compound, space group, theory, ε(0)
Cu2SiTe4Zn, Cc, ML-r²SCAN and r²SCAN+rVV10, 13.0
AgAuAl2O4 (silver gold aluminum oxide), P-6m2, ML-DFT-r2SCAN, 10.9
BiInO6PmSc, Pnma, ML-DFT-HSE06, 34.2
Cu2MnSnS4 (copper manganese tin sulfide), I-42m, ML-DFT-r2SCAN, 11.1
YAg3S3 (yttrium silver sulfide), R-3, ML-DFT-r2SCAN, 16.9
Ca2Si5N8, Cc, ML-DFT-r2SCAN, 10.9
PdSnS, P213, ML-DFT-r2SCAN, 34.8
ZnGeF4, P-1, ML-DFT-r2SCAN, 13.2
GeHf2O8Ti, I-4, ML-DFT-r2SCAN, 21.8
Mg3V2O8, Cmce, ML-r²SCAN0, 8.1
BaO2, Pnma, ML-DFT-r2SCAN, 15.0
Li2ThN2 (lithium thorium nitride), P-3m1, ML-DFT-r2SCAN, 26.0
Sn3CrF6 (tin chromium fluoride), R-3, ML-r²SCAN+U and HSE06, 13.7
Mn12Nb4Sb2O27, P-1, ML-r²SCAN+U and PBEsol+U, 25.2
CaSnSiO5, C2/c, ML-DFT-HSE06, 15.1
Ag2BaS3SeSn, P1, ML-r²SCAN and r²SCAN+rVV10, 12.2
Ba3UN4 (barium uranium nitride), Fmm2, ML-r²SCANh, 29.0
Ga4FeCu3O12, P-1, ML-r²SCAN+U and HSE06, 17.3
SrNi2O4 (strontium nickel oxide), P2_1/m, ML-r²SCAN+U and HSE06, 11.4
Pr2CoTiO6 (praseodymium cobalt titanium oxide), P2_1/c, ML-r²SCAN+U and HSE06, 24.9
MnSe (manganese selenide), F-43m, ML-r²SCAN and r²SCAN+rVV10, 8.0
Fe12SbO4(PO4)7, P1, ML-r²SCAN+U and HSE06, 9.6
Ga3MnNb3O14Ti, Cm, ML-r²SCAN+U and HSE06, 26.1
Ba3SmInS6 (barium samarium indium sulfide), R-3c, ML-DFT-r2SCAN, 15.2
Ba2CuF6 (barium copper fluoride), Cmce, ML-r²SCAN and HSE06, 10.8
Mg2SnH14C8, P3m1, ML-DFT-r2SCAN, 5.00
HgSb8Si4Zn3, I-42d, ML-HSEsol, 16.2
LaAgSnTe3 (lanthanum silver tin telluride), Cmcm, ML-DFT-r2SCAN, 56.0
MgBeTe2, Pmn21, ML-r²SCAN and r²SCAN+rVV10, 8.1
Cs2Se3Si, C2/m, ML-r²SCAN and r²SCAN+rVV10, 6.8
CeZr2N4 (cerium zirconium nitride), C2/m, ML-DFT-r2SCAN, 56.2
Ba3Mo2O6Ra3S6, P2_1, ML-r²SCAN+U and HSE06, 12.3